Approximate values from a learned model for known or invented materials

the zinc fluoride (110)–palladium(001) interface was studied in ML-r2SCAN+rVV10 with HSE06 band edges, where its ΦBn equals 1.85 eV.
Within ML-r2SCAN+rVV10, monolayer HfS2 on Tl(10-10) is found to have a work of adhesion W_adh for rigid separation of 0.50 J m⁻².
ScTe2Sb3O12 (R-3c) was studied in ML-GW (G₀W₀@r2SCAN), where its estimated energy gap equals 4.73 eV.
CoCu2Cl4 (I-42m) was studied in ML-r2SCAN+U+rVV10, where its average electron effective mass equals 14.0 m_0.
Ca3Ga2O6 (I4/mmm) was studied in ML-r2SCAN+rVV10, where its average electron effective mass equals 0.45 m_0.
Within ML-r2SCAN with HSE06's shift, Al–Zr–O–N glass (39.8 at.% Al, 2.1 at.% Zr, 46.5 at.% O and 11.6 at.% N) (remark: a learned potential made the glass; this method failed a lab check) is found to have an estimated Tauc bandgap Eg of 4.72 eV.
Within ML-DFT (r2SCAN), Mg16La2Li (R3m) is found to have an estimated energy gap of 0.00 eV.
Ga5Fe3O12 (Ia-3d) was studied in ML-hybrid DFT (HSE06), where its clamped-ion dielectric permittivity ε(∞) equals 4.31.
Within ML-r2SCAN+rVV10, BeSi2Sb2 (I4_1/amd) is found to have an average electron effective mass of 0.34 m_0.
Ga2S3 (Cc) was studied in ML-r2SCANh, where its clamped-ion dielectric permittivity ε(∞) equals 5.26.
dicalcium nitride/single-layer germanium selenide was studied in ML-r2SCAN+rVV10, where its work of adhesion W_adh for rigid separation equals 2.25 J m⁻².
Within ML-DFT (r2SCAN), the (100) face of MgGe3MoP6 (I4/mmm) is found to have a specific surface energy of 0.54 J m⁻².